Surrogate-model predictions

With ML-predicted DFT-HSE06, we obtain for Ga on Si's site next to Mg on Si's site in β-Si3N4 (P63/m) a binding energy (> 0 is attractive) for (Ga_Si–Mg_Si)[3−] from Ga_Si[−] + Mg_Si[2−] of -1.4 eV.
Calculations on a complex of H at an interstitial site and vanadium at an interstitial site in monoclinic Ga₂O₃ with surrogate DFT-HSE06 yield a binding energy (> 0 is attractive) for (Hᵢ–vanadiumᵢ)[+] from Hᵢ[+] + vanadiumᵢ[0] of 0.27 eV.
Calculations on a complex of substitutional S on the O site and an O monovacancy in InGaZnO₄ (P2/m, #10) (ordered alloy structure) with ML-estimated DFT-HSE06 yield a binding energy (> 0 is attractive) for (S_O–V_O)[6+] from S_O[4+] + V_O[2+] of -1.56 eV.
With ML-estimated DFT-HSE06, we obtain for a complex of a N antisite on the O site and substitutional Y on the Si site in Si₂N₂O (Cmc2₁, #36) a binding energy (> 0 is attractive) for (N_O–Y_Si)[+] from N_O[0] + Y_Si[+] of 1.55 eV.